Within ML-r²SCAN+rVV10 with HSE06 band edges, a film of Ta(110) on NaCl(110) is found to have a Φ_Bn of 1.73 eV. Within ML-r²SCANh, copper manganese tin selenide in P41 (remark: without LO-TO splitting) is found to have a maximum zone-center phonon frequency (no LO-TO splitting) of 239 cm-1.